ML-DFT-r2SCAN gives the tetragonal BaIrGa3 (103) surface (I4mm) a surface energy of 0.83 J/m².